Surrogate-model predictions

Crystal & Method & Remark & Result \\
\hline
VB(010)/BaNiO3(11-20) interface & ML-r2SCAN+rVV10 & this method failed a lab check: work of separation & interface separation energy 3.35 J/m2 \\
Al(001) coating on tugarinovite-structured WO$_{2}$(100) & ML-r2SCAN+rVV10 & this method has passed no lab check, and failed one on pairs that react & work of interfacial separation per unit area 2.08 J/m2 \\
Ru(10$\bar{1}$1)/NiS(11$\bar{2}$0) interface & ML-r2SCAN+rVV10 & - & interface separation energy 3.13 J/m2 \\
Cu$_{15}$Si$_{4}$(100)/Nb$_{4}$N$_{5}$(001) interface & ML-r2SCAN+rVV10 & - & interface separation energy 1.98 J/m2 \\